Estimated by a model fitted to DFT

Calculations on a lithium–tantalum defect pair (Li(Al)–Ta(Al)) in α-Al2O3 with estimated HSE yield a binding energy (positive if they attract) (Li_Al(0) + Ta_Al(+2) → Li_Al–Ta_Al(+2)) of 0.7 eV. Calculations on Ga on N's site next to interstitial C in wurtzite AlN [P63mc] with surrogate HSE yield a binding energy (positive if they attract) (Ga_N(+1) + C_i(+1) → Ga_N–C_i(+2)) of 2.36 eV. With ML-HSE, we obtain for a vacancy–lithium defect pair (V(Ga)–Li(i)) in GaN (remark: shallow levels aren't counted) a transition level below conduction band (+1/0) of 2.53 eV. Calculations on a silver–vacancy defect pair (Ag(Zn)–V(Zn)) in OZn with ML-estimated HSE yield a binding energy (positive if they attract) (Fermi level at the valence band's top) of 0.58 eV. Calculations on Mn on Hf's site next to N on O's site in monoclinic HfO2 [P21/c] with ML-predicted HSE yield a binding energy (positive if they attract) (Mn_Hf(0) + N_O(+4) → Mn_Hf–N_O(+4)) of 1.44 eV. Calculations on a hafnium–strontium defect pair (Hf(Si)–Sr(Si)) in beta-N4Si3 [P6_3/m, no. 176] with ML-estimated HSE (remark: shallow levels aren't counted) yield a transition level above valence band (0/-1) of 1.75 eV. With surrogate HSE, we obtain for a gallium–phosphorus defect pair (Ga(La)–P(La)) in hexagonal La2O3 [P-3m1, no. 164] a binding energy (positive if they attract) (Ga_La(+1) + P_La(+2) → Ga_La–P_La(+3)) of 0.41 eV. Calculations on a gallium–lithium defect pair (Ga(P)–Li(i)) in GaP with estimated HSE yield a binding energy (positive if they attract) (Ga_P(-1) + Li_i(+1) → Ga_P–Li_i(0)) of 0.63 eV. Calculations on a zinc–nitrogen defect pair (Zn(Si)–N(i)) in Si with ML-predicted HSE (remark: shallow levels aren't counted) yield a transition level above valence band (+1/0) of 0.28 eV. Calculations on a carbon–niobium defect pair (C(Zr)–Nb(Zr)) in baddeleyite (O2Zr) with ML-estimated HSE yield a binding energy (positive if they attract) (C_Zr(-2) + Nb_Zr(0) → C_Zr–Nb_Zr(-2)) of 0.4 eV. With surrogate HSE, we obtain for interstitial C next to interstitial Li in 4H-SiC [P63mc] (remark: shallow levels aren't counted) a transition level above valence band (+1/0) of 1.64 eV. Calculations on an aluminum–phosphorus defect pair (Al(Zn)–P(O)) in GaInO4Zn [P2/m, no. 10] (ordered alloy) with ML-estimated HSE yield a binding energy (positive if they attract) (Fermi level at the conduction band's bottom) of 0.57 eV. Calculations on a bromine–hydrogen defect pair (Br(O)–H(i)) in low quartz (O2Si) with ML-HSE (remark: shallow levels aren't counted) yield a transition level above valence band (0/-2) of 7.28 eV. Calculations on a beryllium–oxygen defect pair (Be(Zr)–O(i)) in HfO4Zr [Pc, no. 7] (ordered alloy) with estimated HSE yield a binding energy (positive if they attract) (Be_Zr(-2) + O_i(0) → Be_Zr–O_i(-2)) of 0.9 eV. Calculations on diffusion of oxygen-site carbon via oxygen vacancies in In2O3 [Ia-3, no. 206] (bixbyite, 2+ charge state) with surrogate r²SCAN yield a migration barrier of 1.99 eV. Calculations on a fluorine–oxygen defect pair (F(As)–O(As)) in AsGa with ML-HSE (remark: shallow levels aren't counted) yield a transition level above valence band (+1/-1) of 1.05 eV. With estimated HSE, we obtain for a calcium–tantalum defect pair (Ca(Ga)–Ta(Ga)) in beta-Ga2O3 a binding energy (positive if they attract) (Fermi level at mid-gap) of 1.03 eV. Calculations on Cl on Sb's site next to La on Ga's site in zinc-blende GaSb [F-43m] with estimated HSE yield a binding energy (positive if they attract) (Fermi level at the conduction band's bottom) of 0.86 eV. With estimated r²SCAN, we obtain for boron hopping between interstitial positions in BeO [P6_3mc, no. 186] (wurtzite, 1+ charge state) a migration barrier of 1.23 eV. With surrogate r²SCAN, we obtain for sulfur hopping between interstitial positions in AlLaO3 [R-3c, no. 167] (rhombohedral, 2+ charge state) a migration barrier of 1.66 eV. Calculations on N on O's site next to S on O's site in rutile GeO2 [P42/mnm] with ML-predicted HSE yield a binding energy (positive if they attract) (between neutral defects) of 0.17 eV.